Estimates, from a fitted model

For each compound: ML-estimated forbidden gap [eV]; ML-estimated enthalpy of formation ΔH_f [eV per atom]; ML-estimated Debye temperature [K]
Cr₃Ga₂Ni₆O₁₈ | 1.7, -1.6, 478
MgCd₄Se₅ | 2.2, -0.9, 188
RbIn0.9504Al0.0096Te2 | 1.8, -0.8, 139
K₃Y₀.₉₈Ce₀.₀₂P₂O₈ | 7.6, -3.0, 423
Ca3Zn2PI7 | 2.9, -1.4, 153
NiC₂S₀.₄O₁.₆N₂ | 3.2, -0.35, 331
SrZnGeTe₄ | 0.9, -0.74, 173
Rb₂ZrI₄Br₂ | 2.2, -1.6, 118